| crystal | symmetry | case | functional | remark | transition level below conduction band (+1/0) [eV] |
|---|---|---|---|---|---|
| SrHfO3 | I4/m | interstitial H | ML-HSE06 | further charges may be stable | 1.48 |
| BaAl2Si2O8 | P-1 | Al on Si's site | ML-DD-RSH-CAM | further charges may be stable | 7.09 |
| cubic ordered Ba₀.₂₅Ca₀.₇₅F₂ | Pm3̄m | V_F defect | ML-r2SCAN with HSE06 band edges | further charges may be stable | 1.73 |
| tetragonal Cd₂GeSnN₄ | I4̄ | O_N defect | ML-HSE06 | further charges may be stable | 0.00 |
| tetragonal ordered Hg₀.₅Cd₀.₅Te | P4̄m2 | Hᵢ defect | ML-HSE06 | further charges may be stable | 0.00 |
| SnTe3O8 | Ia-3 | Th on Te's site | ML-HSE06 | further charges may be stable | 3.53 |
| hexagonal ZnCa₃Sb₂O₉ | P6₃/mmc | N_O defect | ML-HSE06 | further charges may be stable | 3.45 |
| orthorhombic BaF₂ | Pnma | Se_F defect | ML-r2SCAN with HSE06 band edges | further charges may be stable | 5.87 |
| Al2Te5 | C2/m | Ru on Te's site | ML-DD-RSH-CAM | further charges may be stable | 1.17 |
| ZnGaON | Pca21 | Ga vacancy | ML-HSE06 | further charges may be stable | 1.17 |
| monoclinic Ga₃Cu₃Te₄Se₂ | C2 | Si_Ga defect | ML-HSE06 | further charges may be stable | 0.07 |
| orthorhombic SiB₃ | Imma | Hf_Si defect | ML-r2SCAN with HSE06 band edges | further charges may be stable | 1.42 |
| rhombohedral SrSiF₆ | R3̄ | S_F defect | ML-r2SCAN with HSE06 band edges | further charges may be stable | 6.13 |
| rhombohedral TiSc₂CaO₆ | R3 | V_Ti defect | ML-r2SCAN with HSE06 band edges | further charges may be stable | 3.90 |
| rhombohedral SnS₂ | R3̄m | Sb_Sn defect | ML-r2SCAN+rVV10 with HSE06 band edges | further charges may be stable | 0.77 |
| orthorhombic MgSeO₄ | Cmcm | Oᵢ defect | ML-HSE06 | further charges may be stable | 3.68 |
| orthorhombic ScBiO₄ | Cmmm | Hᵢ defect | ML-DD-RSH-CAM | further charges may be stable | 0.24 |
| stannite-type SnMgCu₂S₄ | - | Sb_Sn defect | ML-HSE06 | further charges may be stable | 0.70 |
| hexagonal CdS | P6₃mc | F_S defect | ML-HSE06 | further charges may be stable | 0.06 |
| trigonal Cu₂CaS₂ | P3̄m1 | Hᵢ defect | ML-r2SCAN with HSE06 band edges | further charges may be stable | 1.54 |
| orthorhombic HfO₂ | Pbca | Al_Hf defect | ML-HSE06 | further charges may be stable | 5.00 |
| orthorhombic Th₂LaON₃ | Pnma | V_N defect | ML-r2SCAN with HSE06 band edges | further charges may be stable | 0.02 |
| tetragonal ZnBeGe₂As₄ | I4̄ | Al_Be defect | ML-HSE06 | further charges may be stable | 0.00 |
| Li2PdO2 | Immm | Pd on Li's site | ML-DD-RSH-CAM | further charges may be stable | 2.44 |